Surrogate-model predictions for real and hypothetical materials (not first-principles results)

an ML model of the study of a defect (r²SCAN, against HSE06's band edges) gives interstitial H in ZnS (space group P63mc) (remark: further charges may be stable) a defect formation energy at mid-gap under the most favorable growth conditions of 2.2 eV.
ML-r²SCAN+U gives Ni4P4Se7O7 (space group F-43m) an effective hole mass of 4 mₑ.
ML-r²SCAN predicts that MgGa3Cu6Pd2Au (space group P4/mmm, tetragonal) has an estimated band gap of 0.0 eV.
ML-r²SCAN predicts that HfGe7O16 (space group P2, monoclinic) has an electron band mass of 0.5 mₑ.